Values estimated by a neural network for known or invented materials (not calculations).

Crystal & Symmetry & System & Functional & Remark & Result \\
\hline
platinum(110)/1L zirconium nitride chloride & - & - & ML-r2SCAN+rVV10 with HSE06 band edges & this method failed a lab check & electron injection barrier 0.20 eV \\
ordered ZnSe0.8Te0.2 & #82 & - & ML-r2SCAN+rVV10 & - & incompressibility 64 GPa \\
amorphous Si59Na21Sr13Zr7 oxide & - & - & ML-r2SCAN+rVV10 & a learned potential made the glass & density 2.89 g/cm³ \\
In0.375Al0.5625Ga0.0625As0.25Sb0.75/InP0.5Sb0.5 on InP(001) & - & - & ML-HSE06 + spin-orbit coupling & this method failed a lab check & electron barrier from In0.375Al0.5625Ga0.0625As0.25Sb0.75 into InP0.5Sb0.5 -0.55 eV \\
Ba2CoF6 & #139 & - & ML-r2SCAN+rVV10 & - & estimated band-gap energy 1.69 eV \\
FrCa4P3 & #123 & - & ML-r2SCAN meta-GGA & without LO-TO splitting & highest phonon wavenumber at q = 0 (without LO–TO splitting) 307 cm-1 \\
Pd6TiAl & P4/mmm & - & ML-r2SCAN meta-GGA & - & formation energy -0.66 eV atom⁻¹ \\
Hg0.125Cd0.875S/In0.1875Al0.75Ga0.0625As0.4375Sb0.5625 heterojunction, (001) orientation, at the in-plane lattice constant of InP & - & - & ML-HSE06 + spin-orbit coupling & this method failed a lab check & electron barrier from Hg0.125Cd0.875S into In0.1875Al0.75Ga0.0625As0.4375Sb0.5625 1.14 eV \\
palladium disulfide (001) [Pbca] grown on GaInP2(112) [P-4m2] [zincblende (110)], lattice match 2 & - & - & ML-r2SCAN+rVV10 with HSE06 band edges & - & hole barrier from PdS2 into GaInP2 0.24 eV \\
non-crystalline N0.42Sc0.4H0.18 (density 2.031 g/cm³) & - & - & ML-r2SCAN meta-GGA & a learned potential made the glass & static dielectric constant ε0 16.4 \\
Mn3P4 & #12 & - & ML-r2SCAN meta-GGA & - & estimated band-gap energy 0.00 eV \\
RbBiNb2O7 & Pmc21 & at 300 K & ML-r2SCAN meta-GGA & - & phonon thermal conductivity of the isotopically pure crystal 1.87 W m-1 K-1 \\
CaP7IrO20 & #58 & - & ML-r2SCAN meta-GGA & - & formation energy -2.19 eV atom⁻¹ \\
non-crystalline Mg0.29Si0.28Ti0.28La0.15O1.64 & - & - & ML-HSE06 hybrid DFT & a learned potential made the glass & estimated band gap (tail states included) 4.67 eV \\
MoCo/a-HfO2 stack & - & - & ML-r2SCAN meta-GGA & a learned potential made the glass & unrelaxed work of separation 2.68 J/m^2 \\
amorphous Ge92Y8 oxide & - & - & an ML model of a learned potential & - & density 3.35 g/cm³ \\
AgZn2Ga & #123 & (101) facet & ML-r2SCAN meta-GGA & - & work function Φ 4.29 eV \\
Sc3TiN4 & R-3c & (11-20) surface & ML-r2SCAN meta-GGA & - & surface energy σ 2.32 J/m^2 \\
amorphous Si54As23Al23 oxide & - & - & ML-r2SCAN with HSE06's shift & a learned potential made the glass; this method failed a lab check & estimated optical band gap (Tauc) 5.52 eV \\
Sc2BiSbSe6 & #160 & point defect Sb_i & ML-r2SCAN+rVV10 with HSE06 band edges & further charges may be stable & E(+1/0) - E_VBM 1.01 eV \\
barium tungstate (001) [I41/a]/6H silicon carbide (10-10) interface, lattice match 3 & - & - & ML-r2SCAN+rVV10 & this method failed a lab check & work per unit area to separate the interface into two free surfaces 1.64 J/m^2 \\
Zr21TaV3Pd7S8 & P2/m & - & ML-DFT (PBEsol) & - & shear modulus μ 55 GPa \\
Pm-3m YB6(110) on Aem2 Bi2TeO5(100) & - & - & ML-r2SCAN+rVV10 & this method failed a lab check & work per unit area to separate the interface into two free surfaces 1.62 J/m^2 \\
Sm3Bi2O8Cl & #15 & - & ML-r2SCAN meta-GGA & - & formation energy -2.59 eV atom⁻¹ \\